- triclinic La₆Zn₂TeO₁₅ (space group No. 1): ML-r²SCAN highest LO phonon frequency at Γ 757 1/cm
- rhombohedral FrBi(SeO₄)₂ (space group No. 148): ML-r²SCAN highest LO phonon frequency at Γ 929 1/cm
- Nd2SiO5 (space group P21/c): ML-r²SCAN highest LO phonon frequency at Γ 1044 1/cm
- tetragonal Ba₂SrLa₂O₆ (space group No. 139): ML-r²SCAN highest LO phonon frequency at Γ 556 1/cm
- triclinic RbTbTe₄S₂O₁₆ (space group No. 2): ML-r2SCAN+rVV10 highest LO phonon frequency at Γ 1198 1/cm
- monoclinic Si₂SeO₃ (space group No. 8): ML-r2SCAN+rVV10 highest LO phonon frequency at Γ 1161 1/cm
- monoclinic Cd₂Si₂AsP₃ (space group No. 5): ML-r²SCAN highest LO phonon frequency at Γ 495 1/cm
- CuMnVO6 (space group C2/c): ML-r2SCAN+U highest LO phonon frequency at Γ 777 1/cm
- monoclinic C₁₀H₁₀Br₄CaO₂ (space group No. 15): ML-r2SCAN+rVV10 highest LO phonon frequency at Γ 3409 1/cm
- monoclinic Fr₂TlWBr₆Cl₃ (space group No. 6): ML-r2SCAN+U highest LO phonon frequency at Γ 326 1/cm
- monoclinic SrGeS₂ (space group No. 14): ML-r2SCAN+rVV10 highest LO phonon frequency at Γ 358 1/cm
- monoclinic CsRb₂Sm₂CuTeSe₄ (space group No. 11): ML-r2SCAN+rVV10 highest LO phonon frequency at Γ 206 1/cm